Estimated by a model fitted to DFT

Crystal  Functional  Remark  Result
P63/mmc Nb2GaC(0001) on P63/mmc NiAs(10-11)  ML-estimated r2SCAN+rVV10  -  separation work 4.2 J m⁻²
Ru₂B₃(101̄2) deposited on Be(0001)  ML-estimated r2SCAN+rVV10  -  separation work 3.7 J m⁻²
F-43m ZnSe(110) on P21/m In6S7(100)  ML-estimated r2SCAN+rVV10  -  separation work 0.6 J m⁻²
Co₂FeAl(110) deposited on Zr₃Si(110)  ML-estimated r2SCAN+rVV10  -  separation work 3.7 J m⁻²
Al(111)/SrO-terminated SrTiO₃(001) stack  ML-estimated r2SCAN+rVV10  this method failed a lab check: a work of adhesion's change between two substrates  ideal work of separation (W_sep) 1.1 J m⁻²
Pt(111)/polar orthorhombic hafnia-type ZrO₂(110) stack  ML-estimated r2SCAN+rVV10  this method failed a lab check: a work of adhesion's change between two substrates  ideal work of separation (W_sep) 1.6 J m⁻²
CoGa(110) deposited on CuInSe₂(110)  ML-estimated r2SCAN+rVV10  this method failed a lab check: work of separation  separation work 1.3 J m⁻²
HfGe₂(010) deposited on TbZn(110)  ML-estimated r2SCAN+rVV10  -  separation work 2.6 J m⁻²